According to ML-r²SCAN with HSE06 band edges, Ge-site Zr in Cu2ZnGeS4 (Pmn2_1) (in the growth that favours it most) (remark: further charges may be stable) has a defect formation energy with E$_{F}$ halfway between the VBM and CBM of 1.13 eV.
At the ML-r²SCAN+rVV10 with HSE06 band edges level, a Vac$_{Be}$ center in BeBa$_{3}$Se$_{4}$ (P-4m2, No. 115) (in the growth that favours it most) (remark: further charges may be stable) shows a defect formation energy with E$_{F}$ halfway between the VBM and CBM of 0.31 eV.
According to an ML model of the study of a defect (r²SCAN, against HSE06's band edges, with one trapped carrier's self-interaction removed), an Y$_{La}$ center in La$_{2}$O$_{2}$(O$_{2}$) (C2/m, No. 12) (remark: further charges may be stable) has a defect formation energy at mid-gap under the most favorable growth conditions of 0.00 eV.
According to ML-r²SCAN with HSE06 band edges, a Cu$_{i}$ center in K$_{2}$Cu$_{4}$S$_{3}$ (C2/m, No. 12) (in the growth that favours it most) (remark: further charges may be stable) has a defect formation energy with E$_{F}$ halfway between the VBM and CBM of 1.26 eV.
According to ML-r²SCAN with HSE06 band edges, a Vac$_{P}$ center in GaPO$_{4}$ (P3$_{1}$21, No. 152) (in the growth that favours it most) (remark: further charges may be stable) has a defect formation energy with E$_{F}$ halfway between the VBM and CBM of 6.99 eV.
At the ML-r²SCAN with HSE06 band edges level, C on P's site in SrSiP3 (P21/c) (in the growth that favours it most) (remark: further charges may be stable) shows a defect formation energy with E$_{F}$ halfway between the VBM and CBM of 1.97 eV.
At the ML-r²SCAN with HSE06 band edges level, a Vac$_{S}$ center in Cu$_{2}$ZnSiSe$_{2}$S$_{2}$ (C2, No. 5) (in the growth that favours it most) (remark: further charges may be stable) shows a defect formation energy with E$_{F}$ halfway between the VBM and CBM of 2.02 eV.
According to an ML model of the study of a defect (r²SCAN, against HSE06's band edges), a Vac$_{O}$ center in BiInO$_{3}$ (Pnma, No. 62) (remark: further charges may be stable) has a defect formation energy at mid-gap under the most favorable growth conditions of 1.39 eV.
At the ML model of the study of a defect (r²SCAN, against HSE06's band edges, with one trapped carrier's self-interaction removed) level, a Li$_{i}$ center in BeSiN$_{2}$ (Pna2$_{1}$, No. 33) (remark: further charges may be stable) shows a defect formation energy at mid-gap under the most favorable growth conditions of 2.11 eV.
At the ML-r²SCAN with HSE06 band edges level, O vacancy in CsLiSO4 (P21/c) (in the growth that favours it most) (remark: further charges may be stable) shows a defect formation energy with E$_{F}$ halfway between the VBM and CBM of 0.89 eV.
According to ML-r²SCAN+rVV10 with HSE06 band edges, a Cd$_{i}$ center in Ca$_{3}$CdSe$_{4}$ (I4/mmm, No. 139) (in the growth that favours it most) (remark: further charges may be stable) has a defect formation energy with E$_{F}$ halfway between the VBM and CBM of 1.62 eV.
At the ML model of the study of a defect (r²SCAN, against HSE06's band edges, with one trapped carrier's self-interaction removed) level, a Co$_{Y}$ center in Sr$_{2}$YSnN$_{3}$ (C2/c, No. 15) (remark: further charges may be stable) shows a defect formation energy at mid-gap under the most favorable growth conditions of 2.30 eV.
At the ML-r²SCAN+rVV10 with HSE06 band edges level, a Mg$_{Hg}$ center in HgMg$_{2}$Te$_{3}$ (Cc, No. 9) (in the growth that favours it most) (remark: further charges may be stable) shows a defect formation energy with E$_{F}$ halfway between the VBM and CBM of -0.02 eV.
At the ML model of the study of a defect (r²SCAN+rVV10, against HSE06's band edges, with one trapped carrier's self-interaction removed) level, interstitial N in CdIn4As4S (R3m) (remark: further charges may be stable) shows a defect formation energy at mid-gap under the most favorable growth conditions of 3.62 eV.
According to ML-r²SCAN+rVV10 with HSE06 band edges, a Sn$_{Bi}$ center in Bi$_{2}$O$_{2}$(SeO$_{3}$) (Aem2, No. 39) (in the growth that favours it most) (remark: further charges may be stable) has a defect formation energy with E$_{F}$ halfway between the VBM and CBM of 1.49 eV.
At the ML model of the study of a defect (r²SCAN, against HSE06's band edges, with one trapped carrier's self-interaction removed) level, an Au$_{Bi}$ center in La$_{4}$Bi$_{2}$O$_{9}$ (P1, No. 1) (remark: further charges may be stable) shows a defect formation energy at mid-gap under the most favorable growth conditions of 1.10 eV.